Estimates, from a fitted model

For each compound: ML-estimated lattice constant a [nm]; ML-estimated bulk modulus B [gigapascals]
Nb$_{0.3}$La$_{0.7}$ (space group P6$_{3}$/mmc, No. 194), 0.740 40.0
ScSbTe$_{2}$ (space group P$\bar{3}$m1, No. 164), 0.4055 41.0
AgCrF$_{6}$ (space group R$\bar{3}$, No. 148), 0.5465 20.6
VPdBr4 (space group P-42c), 0.5928 14.7
MgAu$_{2}$Pb (space group Fm$\bar{3}$m, No. 225), 0.672 79
Sr2CaPd3As2.94P0.06 (space group P63/mmc), 0.4309 69
LiBr0.56I0.44 (space group P63mc), 0.4792 17.4
CaRuH$_{3}$ (space group Pm$\bar{3}$m, No. 221), 0.4117 82